Please note that all values here are machine-learned estimates of the indicated method's results, not actual calculations or measurements. Some random noise has been added.

The predicted interstitial-to-cluster binding energy for the complex formed when the Li_i defect joins the dopant-decorated vacancy Sb3V in silicon-I (remark: all defects neutral), using ML-estimated HSE06, is 1.1 eV.
ML-estimated HSE06 predicts the overall cluster binding energy (all species neutral, positive when more stable than the fully separated parts) for a vacancy decorated with one C and three Mg on adjacent substitutional sites in diamond-cubic Ge (Fd-3m, no. 227) to be 2.3 eV.
The ML-estimated HSE06 data give the binding energy (positive if they attract) (between neutral defects) for the Zn_i–Cu_i complex in Si as about 0.4 eV.
The ML-estimated HSE06 result for the binding energy of the complex (neutral defects, isolated defects minus complex) of a substitutional magnesium impurity adjacent to a substitutional magnesium impurity (Mg$_{\mathrm{Si}}$–Mg$_{\mathrm{Si}}$) in diamond cubic Si is 1.8 eV.
ML-estimated HSE06 binding energy (positive if they attract) (between neutral defects) for the Cl_Ge–Tiᵢ pair in α-Ge: 2.4 eV.
For a vacancy of Si next to Fe on Ge's site in zinc-blende SiGe (F-43m, an ordered alloy), ML-estimated HSE06 gives the binding energy (energy released on pairing) for neutral pair from neutral constituents as 1.6 eV.
In the ML-estimated HSE06 description of a single C interstitial added to a complex of one vacancy and one Zn on adjoining lattice sites in α-germanium (remark: all defects neutral), the stepwise interstitial binding energy is 4.40 eV.
The ML-estimated HSE06 functional places the trapping energy (energy released when the neutral cluster binds one more neutral interstitial) for interstitial Li trapped by a single Al2V defect in Si at 1.1 eV.
The entry for an extra Cr atom between lattice sites trapped by a vacancy with two Si on neighbouring lattice sites in diamond-cubic Ge (Fd-3m) (remark: all defects neutral) records the ML-estimated HSE06 stepwise interstitial binding energy as 4.3 eV.
Turning to interstitial Na attached to the B4V cluster in silicon-I, the ML-estimated HSE06 neutral-interstitial binding energy amounts to 3.5 eV.
The ML-estimated HSE06 functional places the binding energy Eb (neutral pair from neutral constituents, positive if bound) for the vacancy-lithium pair (V_Ge–Li_Si) in zinc-blende SiGe (an ordered alloy) at about 1.5 eV.
